# Estimates from a network trained on simulations for known or invented materials

We ran ML-r2SCAN meta-GGA on the (111) facet of UHfMo$_{2}$C$_{4}$ (P2/m, monoclinic) and found that its electron work function is 3.34 eV. We ran ML-r2SCAN meta-GGA on the (11-20) facet of Zr$_{10}$In$_{2}$Pd (P3m1, trigonal) and found that its electron work function is 3.81 eV.